Within ML-r2SCAN+rVV10, glassy silicon-nitrogen (93 at.% Si and 7 at.% N, density 2.375 g/cm³) (remark: a learned potential made the glass) is found to have an energy of formation ΔE$_f$ of 0.16 eV/atom. Within ML-r2SCAN, melt-quenched amorphous Mg$_{0.69}$Cu$_{0.26}$Al$_{0.05}$ (remark: a learned potential made the glass) is found to have an energy of formation ΔE$_f$ of 0.02 eV/atom. Within ML-r2SCAN, melt-quenched amorphous Fe$_{0.74}$Co$_{0.15}$Zr$_{0.11}$ (remark: a learned potential made the glass) is found to have an energy of formation ΔE$_f$ of 0.06 eV/atom. amorphous C64Si18Zr18 oxynitride with 49% N was studied in ML-r2SCAN+rVV10 (remark: a learned potential made the glass), where its energy of formation ΔE$_f$ equals -1.69 eV/atom. Within ML-r2SCAN+rVV10, glassy hafnium aluminum silicon oxynitride (Hf$_{0.71}$Al$_{0.19}$Si$_{0.1}$O$_{0.762}$N$_{0.762}$) (remark: a learned potential made the glass) is found to have an energy of formation ΔE$_f$ of -2.54 eV/atom. amorphous As11Sb7Ta54S28 was studied in ML-r2SCAN+rVV10 (remark: a learned potential made the glass), where its energy of formation ΔE$_f$ equals -0.49 eV/atom. Within ML-r2SCAN+rVV10, glassy Zr$_{0.56}$Si$_{0.44}$O$_x$ (remark: a learned potential made the glass) is found to have an energy of formation ΔE$_f$ of -3.32 eV/atom. amorphous Si46H45N9 at 2.176 g/cm³ was studied in ML-r2SCAN+rVV10 (remark: a learned potential made the glass), where its energy of formation ΔE$_f$ equals 0.02 eV/atom. amorphous Sn58Ga24P18 oxide was studied in ML-r2SCAN+rVV10 (remark: a learned potential made the glass), where its energy of formation ΔE$_f$ equals -1.92 eV/atom. glassy indium gallium zinc oxide (Ga/(In+Ga+Zn) = 0.41, Zn/(In+Ga+Zn) = 0.17) was studied in ML-r2SCAN+rVV10 (remark: a learned potential made the glass), where its energy of formation ΔE$_f$ equals -1.84 eV/atom. amorphous La70Cr19Nb11 oxide was studied in ML-r2SCAN+rVV10 (remark: a learned potential made the glass), where its energy of formation ΔE$_f$ equals -3.36 eV/atom. glassy W$_{0.54}$Si$_{0.21}$S$_{0.13}$Hf$_{0.12}$ was studied in ML-r2SCAN+rVV10 (remark: a learned potential made the glass), where its energy of formation ΔE$_f$ equals -0.10 eV/atom. Within ML-r2SCAN+rVV10, glassy Si$_{0.84}$Y$_{0.08}$B$_{0.08}$O$_x$ (remark: a learned potential made the glass) is found to have an energy of formation ΔE$_f$ of -2.99 eV/atom. amorphous B74Mg17Ge9 oxide was studied in ML-r2SCAN+rVV10 (remark: a learned potential made the glass), where its energy of formation ΔE$_f$ equals -2.50 eV/atom. glassy Se$_{0.42}$Ga$_{0.33}$Ge$_{0.13}$S$_{0.12}$ was studied in ML-r2SCAN+rVV10 (remark: a learned potential made the glass), where its energy of formation ΔE$_f$ equals -0.49 eV/atom. glassy Ge$_{0.76}$Si$_{0.13}$Al$_{0.06}$Zr$_{0.05}$ was studied in ML-r2SCAN (remark: a learned potential made the glass), where its energy of formation ΔE$_f$ equals 0.13 eV/atom. glassy aluminum silicon boron oxynitride (Al$_{0.53}$Si$_{0.27}$B$_{0.2}$O$_{0.784}$N$_{0.568}$) was studied in ML-r2SCAN+rVV10 (remark: a learned potential made the glass), where its energy of formation ΔE$_f$ equals -2.17 eV/atom. Within ML-r2SCAN, melt-quenched amorphous Ni$_{0.47}$Co$_{0.34}$Ti$_{0.19}$ (remark: a learned potential made the glass) is found to have an energy of formation ΔE$_f$ of -0.11 eV/atom. glassy Hf$_{0.45}$La$_{0.29}$Ti$_{0.26}$O$_{1.86}$ was studied in ML-r2SCAN+rVV10 (remark: a learned potential made the glass), where its energy of formation ΔE$_f$ equals -3.67 eV/atom. glassy Se$_{0.87}$Te$_{0.07}$Al$_{0.06}$ was studied in ML-r2SCAN+rVV10 (remark: a learned potential made the glass), where its energy of formation ΔE$_f$ equals -0.01 eV/atom. glassy H$_{0.59}$N$_{0.24}$P$_{0.13}$Au$_{0.04}$ (density 2.492 g/cm³) was studied in ML-r2SCAN+rVV10 (remark: a learned potential made the glass), where its energy of formation ΔE$_f$ equals -0.25 eV/atom. Within ML-r2SCAN+rVV10, glassy Al$_{0.83}$La$_{0.09}$Si$_{0.08}$O$_x$ (remark: a learned potential made the glass) is found to have an energy of formation ΔE$_f$ of -3.26 eV/atom. Within ML-r2SCAN, melt-quenched amorphous Co$_{0.65}$B$_{0.24}$Hf$_{0.11}$ (remark: a learned potential made the glass) is found to have an energy of formation ΔE$_f$ of -0.11 eV/atom. glassy Ni$_{0.61}$H$_{0.19}$Al$_{0.1}$O$_{0.1}$ (density 2.420 g/cm³) was studied in ML-r2SCAN+rVV10 (remark: a learned potential made the glass), where its energy of formation ΔE$_f$ equals -0.18 eV/atom.